A fitted model's guesses for known or invented materials (not first-principles results).

With ML-DFT (r2SCAN), we obtain for Y3Ir2Pd (P4/mmm) an interband part of Im ε(ω) at a photon energy of 5 eV of 10.6.
Calculations on Nb4S3Mo4 (C2/m, No. 12) with ML-DFT (r2SCAN) yield an interband part of Im ε(ω) at a photon energy of 5 eV of 11.8.